# Machine-learning estimates for possibly hypothetical materials (not simulated directly)

With ML-r2SCAN+U, we obtain for Ni2Ga2O5 (space group P21/m) a bulk modulus of 173 GPa.
With ML-r2SCAN+rVV10, we obtain for AgCoO2(0001) (P6_3/mmc) with a SrO(100) (Fm-3m) overlayer (remark: this method failed a lab check) a work of separation of 1.26 J/m².
Calculations on a neutral lithium monovacancy in F8Li2Zn (space group I422, #97) (in the lithium-rich limit) with ML-r2SCAN yield a formation energy of 7.26 eV.
With ML-r2SCAN with HSE06's shift, we obtain for amorphous Sb31S56Se13 (remark: a learned potential made the glass; this method failed a lab check) an estimated Tauc gap of 1.58 eV.
Calculations on HgTe5Zr2 (space group Cmcm, #63) with ML-HSE06 yield an estimated band gap of 0.19 eV.
With ML-r2SCAN, we obtain for VAg4AuSe4 (space group Pbcm) an electronic permittivity by r2SCAN of 10.4.
With ML-r2SCAN, we obtain for Ti and Al on each other's sites in SrYAlTiO6 (space group P21) (charge: 0) an energy to exchange two nearby atoms of 0.40 eV.
With ML-r2SCAN+rVV10, we obtain for CdGeAs2(100) (I-42d) with a LiO(0001) (P6_3/mmc) overlayer (remark: this method failed a lab check) a work of separation of 0.69 J/m².
With ML-r2SCAN, we obtain for (B,Eu)O_x-inserted amorphous SiO2/HfO2 (inserted cations: 50% B, 50% Eu) (remark: a learned potential made the glass; this method failed a lab check; the HfO2 is largely crystalline) a threshold shift of -0.340 V.
Calculations on S2Te (space group P-3m1) with ML-HSE06 yield an estimated band gap of 0.30 eV.
Calculations on the (21-30) surface of RhS5Sr3 (space group P6_3/mcm, #193) with ML-r2SCAN yield a surface energy of 0.58 J/m².
Calculations on CaCN2(11-20) (R-3m) on CaSnO3(010) (Pnma) with ML-r2SCAN+rVV10 with HSE06 band edges yield a valence offset (film less substrate) of 1.42 eV.